Predictions of a model fitted to DFT for materials that may not exist (not simulated directly)

Calculations on Al10 Cu3 Ir3 Ni12 Ti6 [P4/mmm] with ML-r2SCAN yield an intraband plasma frequency of 2.93 eV.
Calculations on ScAuAg2 [Cmcm] with ML-r2SCAN yield an intraband plasma frequency of 4.17 eV.
With ML-r2SCAN+rVV10, we obtain for NiIrSb6 [C2/m] an intraband plasma frequency of 2.38 eV.
Calculations on Ca6Ag5Ga intermetallic [Immm] with ML-r2SCAN yield an intraband plasma frequency of 4.72 eV.
Calculations on Ba3ScIn4 intermetallic [Pm] with ML-r2SCAN yield an intraband plasma frequency of 1.93 eV.
Calculations on BaZnBi2 [I4/mmm] with ML-r2SCAN yield an intraband plasma frequency of 3.79 eV.
Calculations on Sr6ZnIn3 [P21/m] with ML-r2SCAN yield an intraband plasma frequency of 1.54 eV.
With ML-r2SCAN, we obtain for Ca2RhIr3Ga4 intermetallic [P-4m2] an intraband plasma frequency of 3.69 eV.
With ML-r2SCAN+rVV10, we obtain for Y8SiTe3Se3 [R-3m] an intraband plasma frequency of 2.42 eV.
Calculations on Ta2WZn intermetallic [Fm-3m] with ML-r2SCAN yield an intraband plasma frequency of 3.62 eV.
With ML-r2SCAN, we obtain for As1 Au1 Ge2 [R-3m] an intraband plasma frequency of 7.30 eV.
Calculations on Zr11Co4Al9 intermetallic [Cmmm] with ML-r2SCAN yield an intraband plasma frequency of 2.15 eV.
Calculations on Co6Pd2B (cobalt palladium boride) [P4/mmm] with ML-r2SCAN yield an intraband plasma frequency of 4.36 eV.
With ML-r2SCAN, we obtain for La3Ru7 intermetallic [P321] an intraband plasma frequency of 2.15 eV.
With ML-r2SCAN, we obtain for Sc3Ag2Ga3 intermetallic [Cmcm] an intraband plasma frequency of 3.02 eV.
Calculations on InAu5Rh6 intermetallic [Immm] with ML-r2SCAN yield an intraband plasma frequency of 4.11 eV.
Calculations on Pd7NbAu4 intermetallic [P-1] with ML-r2SCAN yield an intraband plasma frequency of 3.57 eV.
Calculations on Hf2Zr4Fe intermetallic [C2/m] with ML-r2SCAN yield an intraband plasma frequency of 2.80 eV.
With ML-r2SCAN, we obtain for Sr6YPd17 intermetallic [R3m] an intraband plasma frequency of 2.66 eV.
With ML-r2SCAN, we obtain for Sc2CoGa8 [P4/mmm] an intraband plasma frequency of 4.95 eV.
Calculations on CaMg9Ti3 intermetallic [C2/m] with ML-r2SCAN yield an intraband plasma frequency of 2.45 eV.
With ML-r2SCAN, we obtain for P1 Se1 Y1 Zr1 [R3m] an intraband plasma frequency of 2.15 eV.
With ML-r2SCAN, we obtain for ordered Hf0.5Ti0.5Ir3 [P4/mmm] an intraband plasma frequency of 5.72 eV.
Calculations on Au2 Ir1 Ni6 Rh4 Y4 [P-6m2] with ML-r2SCAN yield an intraband plasma frequency of 2.84 eV.
Calculations on AuCdGaBi [F-43m] with ML-r2SCAN yield an intraband plasma frequency of 7.10 eV.
With ML-r2SCAN, we obtain for CrRh3Ir2 [P21/m] an intraband plasma frequency of 4.55 eV.
Calculations on Cr6NiP [Pm-3] with ML-r2SCAN yield an intraband plasma frequency of 1.90 eV.
Calculations on Ru2Ga5 intermetallic [P4/mbm] with ML-r2SCAN yield an intraband plasma frequency of 2.73 eV.
Calculations on YMnC (yttrium manganese carbide) [P4_2/mmc] with ML-r2SCAN yield an intraband plasma frequency of 1.83 eV.
Calculations on LiTl2CeF8 (lithium thallium cerium fluoride) [I422] with ML-r2SCAN yield an intraband plasma frequency of 0.74 eV.
With ML-r2SCAN, we obtain for CrSi2Ir5Ru12 [P21/m] an intraband plasma frequency of 3.51 eV.
Calculations on In13C3 (indium carbide) [Amm2] with ML-r2SCAN yield an intraband plasma frequency of 4.41 eV.